Surrogate-model predictions

At the ML-estimated r2SCAN+rVV10 level, a Pnma LaLuO3(001)/R-3m KBiS2(10-14) junction shows a separation work of 0.65 J m⁻².
At the ML-estimated r2SCAN+rVV10 level, Sc(0001) bonded to Ni2Si(101) (Co2Si type) (remark: this method has passed no lab check, and failed one on pairs that react) shows an ideal work of separation (W_sep) of 4.01 J m⁻².
According to ML-estimated r2SCAN+rVV10, an I4/mmm In(110)/P63/mcm Zr5Si3(10-10) junction has a separation work of 2.72 J m⁻².
According to ML-estimated r2SCAN+rVV10, a Fm-3m K2Te(111)/Cmcm Ca3VN3(010) junction has a separation work of 0.45 J m⁻².
According to ML-estimated r2SCAN+rVV10, P63/mmc Re(0001) on Ibam V6Si5(010) has a separation work of 4.78 J m⁻².
At the ML-estimated r2SCAN+rVV10 level, a Cc Ga2Se3(010)/Pnma CaTiO3(100) junction shows a separation work of 1.02 J m⁻².
According to ML-estimated r2SCAN+rVV10, a Pnma Ni2Si(100)/Pnma CaH2(100) junction (remark: this method failed a lab check: work of separation) has a separation work of 2.39 J m⁻².
At the ML-estimated r2SCAN+rVV10 level, Na(110) bonded to HfSi(210) (FeB type) (remark: this method has passed no lab check, and failed one on pairs that react) shows an ideal work of separation (W_sep) of 1.08 J m⁻².
According to ML-estimated r2SCAN+rVV10, CoAl(110) bonded to LiNbO3(11−20) (lithium niobate type) (remark: this method failed a lab check: a work of adhesion's change between two substrates) has an ideal work of separation (W_sep) of 1.38 J m⁻².
According to ML-estimated r2SCAN+rVV10, a P21/c MoO2(100)/I-42d CuInS2(103) junction (remark: this method failed a lab check: work of separation) has a separation work of 1.21 J m⁻².
According to ML-estimated r2SCAN+rVV10, a Pm-3m FeNi3(111)/Cmcm CaTi2O4(001) junction has a separation work of 2.46 J m⁻².
According to ML-estimated r2SCAN+rVV10, a Pm-3m CoGa(110)/I4/mmm Y2BiO2(103) junction has a separation work of 1.52 J m⁻².
According to ML-estimated r2SCAN+rVV10, a Pm-3m FeRh(100)/P-6m2 TaN(10-11) junction has a separation work of 4.08 J m⁻².
According to ML-estimated r2SCAN+rVV10, R-3m MoB2(10-14) on P63/mmc LiO(10-10) (remark: this method failed a lab check: work of separation) has a separation work of 1.13 J m⁻².
At the ML-estimated r2SCAN+rVV10 level, a Cmcm ZrGe2(001)/Fm-3m ScSb(100) junction shows a separation work of 1.22 J m⁻².
At the ML-estimated r2SCAN+rVV10 level, a P-62m Pd2Si(11-21)/P63/mmc Ru(0001) junction shows a separation work of 4.21 J m⁻².
According to ML-estimated r2SCAN+rVV10, a Fm-3m Co2MnSi(211)/Fm-3m Ca(100) junction has a separation work of 2.47 J m⁻².
According to ML-estimated r2SCAN+rVV10, Fm-3m Co2MnAl(100) on Im-3 IrP3(100) (remark: this method failed a lab check: work of separation) has a separation work of 3.36 J m⁻².
According to ML-estimated r2SCAN+rVV10, a F-43m GaP(110)/P63/mmc LaSeF(10-10) junction has a separation work of 0.57 J m⁻².
At the ML-estimated r2SCAN+rVV10 level, Sb(0001) bonded to ReO3(110) (rhenium trioxide type) (remark: this method has passed no lab check, and failed one on pairs that react) shows an ideal work of separation (W_sep) of 0.33 J m⁻².
At the ML-estimated r2SCAN+rVV10 level, a P63/mmc Tm(0001)/P63/mmc SrCuAs(10-10) junction (remark: this method failed a lab check: work of separation) shows a separation work of 2.06 J m⁻².
According to ML-estimated r2SCAN+rVV10, a P21/c HfO2(10-1)/Fd-3m Lu2Ti2O7(110) junction has a separation work of 1.97 J m⁻².
At the ML-estimated r2SCAN+rVV10 level, a R-3m PtTe(0001)/Fm-3m Na2O(111) junction (remark: this method failed a lab check: work of separation) shows a separation work of 0.55 J m⁻².
At the ML-estimated r2SCAN+rVV10 level, a C2/c BiO2(111)/P-3m1 MgBr2(0001) junction shows a separation work of 0.25 J m⁻².
According to ML-estimated r2SCAN+rVV10, a P63mc CdBr2(0001) [4H polytype]/P-3m1 Nd2O2Se(0001) junction has a separation work of 0.47 J m⁻².
According to ML-estimated r2SCAN+rVV10, a C2/m NbSb2(10-1)/P-3m1 Sc2C(0001) junction has a separation work of 2.39 J m⁻².
According to ML-estimated r2SCAN+rVV10, I4mm BaSrTi2O6(110) [perovskite (100)] on Pmc21 AlInN2(010) [wurtzite (10-10)] has a separation work of 1.42 J m⁻².
At the ML-estimated r2SCAN+rVV10 level, a Fm-3m DyH2(111)/P63/m Ti3Se4(10-10) junction shows a separation work of 1.46 J m⁻².
According to ML-estimated r2SCAN+rVV10, Pt(111) bonded to Si-terminated Ti3SiC2(0001) (312 MAX type) (remark: this method has passed no lab check, and failed one on pairs that react) has an ideal work of separation (W_sep) of 4.7 J m⁻².
According to ML-estimated r2SCAN+rVV10, a Fm-3m Rh2P(110)/R-3c Ti2O3(01-12) junction has a separation work of 1.99 J m⁻².
At the ML-estimated r2SCAN+rVV10 level, a Fm-3m PtSn2(110)/Fddd Sc2Se3(001) junction (remark: this method failed a lab check: work of separation) shows a separation work of 0.61 J m⁻².
According to ML-estimated r2SCAN+rVV10, TiAl(101) on N-ended Ti3AlN(001) (antiperovskite structure) (remark: this method has passed no lab check, and failed one on pairs that react) has an ideal work of separation (W_sep) of 3.07 J m⁻².